README: all listed values are machine-learned estimates of what the stated method would give and should not be cited as calculations or measurements. Some random noise has been added.

If you need the pair binding energy for the O interstitial and Au at an interstitial site side by side in SiGe, ordered as zinc blende (the real alloy is random) (remark: all defects neutral), estimated HSE06 gives 0.9 eV.
Estimated HSE06 predicts the binding energy (drop in energy from two distant neutral defects to one neutral pair) for the vanadium interstitial as a nearest neighbour of the Sc-on-Ge substitution in SiGe (F-43m) to be 2.2 eV.
Method: estimated HSE06; property: trapping energy (energy released when the neutral cluster binds one more neutral interstitial); structure: germanium containing one Ag atom in an interstitial position attached to a vacancy decorated with four B on adjacent substitutional sites; value: 3.29 eV.
In this work, the defect-pair binding energy for the 1NN complex of H substituting for Ge with one Sr atom in place of a host Ge atom in germanium (remark: all defects neutral) at the estimated HSE06 level is 2.8 eV.
When the dopant-decorated vacancy Bi2TeV in Ge (remark: all defects neutral) is treated with estimated HSE06, the total binding energy is 5.5 eV.
With exchange and correlation described by estimated HSE06, the neutral binding energy (referenced to the two isolated neutral defects, positive if pairing is favoured) for the first-neighbour pair formed by substitutional Se on the Si site and a single Ga atom replacing Si in Si is 2.2 eV.
Next is Pt on the Si sublattice with Sc occupying one Si site as its nearest neighbour in SiGe (F-43m), where estimated HSE06 puts the binding energy (cost of moving the two defects far apart, all species neutral) at 0.6 eV.
According to estimated HSE06, the neutral binding energy (referenced to the two isolated neutral defects, positive if pairing is favoured) for the first-neighbour pair formed by Cu at a site normally held by Ge and Al occupying one Si site in SiGe, ordered as zinc blende (the real alloy is random) equals 0.6 eV.
Checked the estimated HSE06 pairwise binding energy for the nearest-neighbour configuration of Ca occupying one Si site and a single Br atom replacing Ge in SiGe (remark: all defects neutral) and got 3.5 eV.
In the case of the F-on-Ge substitution immediately neighbouring an extra Ta atom between lattice sites in SiGe, ordered as zinc blende (the real alloy is random), the neutral-pair binding energy from estimated HSE06 is 2.5 eV.
The estimated HSE06 data give the trapping energy (energy released when the neutral cluster binds one more neutral interstitial) for the complex formed when a single Cu interstitial joins a vacancy with four S on neighbouring lattice sites in Ge as 1.37 eV.
Estimated HSE06 | a monovacancy with one As and two Sb substituted in its first shell in silicon | total neutral-cluster binding energy | 5.3 eV
The estimated HSE06 data give the pair binding energy for P substituting for Ge immediately neighbouring O on the Si sublattice in SiGe (F-43m) (remark: all defects neutral) as about 1.05 eV.
The estimated HSE06 result for the defect-defect binding energy of a single Pd interstitial and one Be atom in place of a host Ge atom in adjacent positions in the SiGe, ordered as zinc blende (the real alloy is random) lattice (remark: all defects neutral) is about 1.8 eV.
